Calculated results with some random noise added

{"formula": "HZO", "sg": "Pc", "case": "complex of Ta replacing Hf and Al replacing Zr, alloy with ordered site occupancy", "xc": "approximate HSE06 hybrid DFT", "E(−2/−1) - E_VBM [eV]": 5.25}
{"formula": "theta-alumina", "case": "Al-site vacancy", "xc": "approximate HSE06 hybrid DFT", "E(−2/−1) - E_VBM [eV]": 1.86}
{"formula": "c-silicon", "case": "complex of Fe at an interstitial site and substitutional Al", "xc": "approximate HSE06 hybrid DFT", "E(0/+1) - E_VBM [eV]": 0.02}
{"formula": "wurtzite aluminum nitride", "sg": "P6₃mc", "case": "complex of Zn replacing Al and S replacing N", "xc": "approximate HSE06 hybrid DFT", "remark": "at or just beyond a band edge in HSE06", "E(−1/0) - E_VBM [eV]": 6.08}
{"formula": "monoclinic HfO2", "sg": "P21/c", "case": "Sr on Hf's site next to Ta on Hf's site", "xc": "approximate HSE06 hybrid DFT", "E(−2/−1) - E_VBM [eV]": 5.19}
{"formula": "m-zirconia", "case": "complex of N replacing O and Ca replacing Zr", "xc": "approximate HSE06 hybrid DFT", "remark": "Ca_Zr–N_O(-1) has rearranged away from the named sites; the host may rearrange around Ca_Zr–N_O(-1)", "E(−3/−1) - E_VBM [eV]": 2.41}
{"formula": "wurtzite GaN", "sg": "P63mc", "case": "Mn on Ga's site next to Sn on Ga's site", "xc": "approximate HSE06 hybrid DFT", "E(+1/+2) - E_VBM [eV]": 0.47}
{"formula": "beta-silicon nitride", "case": "complex of H at an interstitial site and Ti replacing Si", "xc": "approximate HSE06 hybrid DFT", "remark": "some electrons of Ti_Si–H_i(-3) may be the host's own", "E(−3/−2) - E_VBM [eV]": 5.45}
{"formula": "alpha-quartz SiO2", "sg": "P3221", "case": "Ga on Si's site next to interstitial Li", "xc": "approximate HSE06 hybrid DFT", "remark": "Ga_Si–Li_i can rearrange into a lower defect", "E(0/+1) - E_VBM [eV]": 0.52}
{"formula": "2H-molybdenum disulfide", "case": "complex of a Mo-site vacancy and Cl replacing S", "xc": "approximate HSE06 hybrid DFT", "E(−1/0) - E_VBM [eV]": 0.23}
{"formula": "2H-tungsten diselenide", "case": "complex of Ta replacing W and O replacing Se", "xc": "approximate HSE06 hybrid DFT", "E(−1/0) - E_VBM [eV]": 0.34}
{"formula": "4H-SiC", "sg": "P63mc", "case": "vacancy of C next to a vacancy of C", "xc": "approximate HSE06 hybrid DFT", "E(−1/0) - E_VBM [eV]": 1.92}
{"formula": "cubic diamond (carbon)", "case": "substitutional S", "xc": "approximate HSE06 hybrid DFT", "E(−1/0) - E_VBM [eV]": 5.16}
{"formula": "cubic Y2O3", "sg": "Ia-3", "case": "Ge on Y's site", "xc": "approximate HSE06 hybrid DFT", "remark": "some electrons of Ge_Y(-2) may be the host's own; some electrons of Ge_Y(-3) may be the host's own", "E(−3/−2) - E_VBM [eV]": 5.5}
{"formula": "hexagonal lanthanum oxide", "case": "complex of H at an interstitial site and an O-site vacancy", "xc": "approximate HSE06 hybrid DFT", "E(−3/−2) - E_VBM [eV]": 4.95}
{"formula": "rutile tin dioxide", "sg": "P4₂/mnm", "case": "complex of H at an interstitial site and a Sn-site vacancy", "xc": "approximate HSE06 hybrid DFT", "remark": "v_Sn–H_i(+1) can rearrange into a lower defect; the host may rearrange around v_Sn–H_i(+1); the host may rearrange around v_Sn–H_i(0); v_Sn–H_i can rearrange into a lower defect", "E(0/+1) - E_VBM [eV]": 1.44}
{"formula": "IGZO", "sg": "P2/m", "case": "complex of F at an interstitial site and W replacing In, alloy with ordered site occupancy", "xc": "approximate HSE06 hybrid DFT", "E(+1/+2) - E_VBM [eV]": 2.32}